Machine-learning estimates, not calculations

Within estimated HSE06, Be_i, q = 0 in 3C-SiC is found to have a hopping barrier for long-range diffusion of 2.06 eV.
Within surrogate HSE06, migration of interstitial Sr in ZrO2 in P42/nmc (tetragonal, charge +2) is found to have a hopping barrier for long-range diffusion of 1.95 eV.
Within ML-predicted r2SCAN, diffusing P interstitials, q = -1 in rutile GeO2 is found to have a migration barrier of 1.55 eV.
The +2 state of diffusing Ba interstitials in wurtzite ZnO was studied in ML-estimated r2SCAN, where its hopping barrier for long-range diffusion equals 0.95 eV.
Within ML-estimated r2SCAN, Mn_N with a neighbouring V_N in rock-salt TiN is found to have an energy barrier for diffusion (excluding formation) of 4.24 eV.